Machine-learning estimates, not calculations

monoclinic HfO2 (space group P21/c), complex formed by a sulfur-for-oxygen substitution and a rhenium-for-hafnium substitution (SO–ReHf) by ML-HSE (remark: shallow levels aren't counted) => (+5/+3) level relative to the valence band maximum 1.23 eV